Approximate values: calculated results with some random noise added.

Applied to a Ga electrode on SiO2 (remark: a learned potential made the glass), approximate DFT (r2SCAN) gives the unrelaxed work of separation as about 0.64 J/m2.
The approximate DFT (r2SCAN) functional places the site energy when replacing germanium in the interior of Si0.25Ge0.75, with the main interface site taken as zero for Se substituting for Ge or Si at the interface of Ge grown on Si0.25Ge0.75(001) (1.59×10¹⁴ cm⁻²) (remark: the alloy is an ordered stand-in) at about 0.08 eV.
The predicted energy of partitioning from GaAs into In0.25Ga0.75As for the Al-for-Ga or Al-for-In substitution at the heterointerface of In0.25Ga0.75As on (001)-oriented GaAs (1.56×10¹⁴ cm⁻²), using approximate DFT (r2SCAN), is 0.1 eV.
The entry for B migration by the vacancy mechanism in Sc2O3 (Ia-3, bixbyite, on Sc's site, paired with a vacancy of Sc, charge -3) records the approximate hybrid DFT (HSE06) energy at the top of the highest solute-atom jump as about 2.58 eV.
